trirutile Ta2CuO6, (110) slab
functional: ML-RPBE
NH2 adsorption energy (RPBE): 0.00 eV

Ti3Hf (P6_3/mmc), (0001) slab
functional: an ML model of the study of adsorption in HSE06+D4 (starting from r2SCAN+rVV10's structures)
O* adsorption energy ΔE_ads (hybrid DFT, HSE06+D4): -3.70 eV